# Properties predicted by machine learning for real and hypothetical materials

| formula | space group | theory | surface formation energy [J/m2] |
|---|---|---|---|
| LaCrC₂ (101) | Amm2, No. 38 | ML-r²SCAN | 1.3 |
| HfMg₃GaB₂Ir₆ (310) | P4/mbm, No. 127 | ML-r²SCAN | 2.2 |